ML-r²SCAN gives an isolated Sb solute atom in molybdenum (Mo) a solution energy referenced to the solute's elemental chemical potential of 0.73 eV. ML-r²SCAN gives Li1 Na2 Nb2 O6 Ta1 [Cmcm] an average electron effective mass of 1.55 m0.